| Formula | Space group | Case | Functional | Remark | Result |
|---|---|---|---|---|---|
| amorphous 26.6In$_{2}$O$_{3}$–50.6SiO$_{2}$–22.8ZrO$_{2}$ (mol%) | - | - | ML-r2SCAN+rVV10 | a learned potential made the glass | mass density 4.75 g/cm^3 |
| amorphous 85.2P$_{2}$O$_{5}$-14.8GeO$_{2}$ (mol%) | - | - | ML-r2SCAN+rVV10 | a learned potential made the glass | energy of formation -2.18 eV/atom |
| LuFeSe$_{3}$ | Pnma | - | ML-r2SCAN+U | - | electron effective mass 2.11 m_e |
| amorphous Si63Nb31Zr6 oxide | - | - | ML-r2SCAN with HSE06's shift | a learned potential made the glass; this method failed a lab check | estimated Tauc gap 4.76 eV |
| Hg$_{5}$Cd$_{12}$SnSe$_{6}$S$_{12}$ | Cm | - | ML-DD-r2SCANH with spin-orbit coupling | - | estimated energy band gap 1.10 eV |
| Ga$_{2}$SiTe$_{5}$ | P4$_{3}$ | - | ML-r2SCAN+rVV10 | - | electron effective mass 0.46 m_e |
| Al(111) (Fm$\bar{3}$m) contact to MnF$_{2}$(100) (P4$_{2}$/mnm) | - | - | ML-r2SCAN+rVV10 with HSE06 band edges | this method failed a lab check | Schottky barrier height for electrons 2.08 eV |
| chromium disulfide (CrS$_{2}$) | Fd$\bar{3}$m | (3 1 1) slab | ML-DFT-r2SCAN | - | γ$_{surf}$ 0.44 J m-2 |
| Rb3GePSe7 | P-1 | I on Se's site | ML-r2SCAN+rVV10 with HSE06 band edges | further charges may be stable | (0/+1) thermodynamic transition level above the valence band edge 1.13 eV |
| Na$_{3}$AlGa$_{2}$I$_{3}$Cl$_{6}$ | P2$_{1}$/m | - | ML-r2SCAN+rVV10 | - | electron effective mass 3.3 m_e |
| pyrite-type magnesium fluoride | - | S at the F position | an ML model of the study of a defect (r2SCAN, against HSE06's band edges) | further charges may be stable | energy of formation of the defect with the Fermi energy at the gap centre, in the growth limit that favours it 3.91 eV |
| RbCe$_{2}$O$_{4}$F | Pna2$_{1}$ | - | ML-DFT-HSE06 | - | formation enthalpy -3.25 eV/atom |
| In$_{0.125}$Al$_{0.375}$Ga$_{0.5}$N/Mg$_{0.25}$Zn$_{0.75}$O (substrate: Al$_{0.4375}$Ga$_{0.5625}$N(0001)) | - | - | ML-HSE06 with spin–orbit coupling | this method failed a lab check | band offset VBM(In$_{0.125}$Al$_{0.375}$Ga$_{0.5}$N) − VBM(Mg$_{0.25}$Zn$_{0.75}$O) 0.02 eV |
| Cu2Be2GeO5 | P21/m | - | ML-r2SCAN+rVV10 | - | hole effective mass 2.99 m_e |
| Ti$_{4}$TaC$_{5}$(1 0 5) slab | Immm | - | an ML model of the study of adsorption in HSE06 (starting from r2SCAN's structures) | - | DFT-HSE06 adsorption energy of atomic chlorine -0.80 eV |
| Sm$_{2}$Ce$_{2}$UO$_{10}$(01$\bar{1}$5) slab | R$\bar{3}$m | - | ML-DFT-r2SCAN | 4f levels left out | ionization potential (IP) 6.43 eV |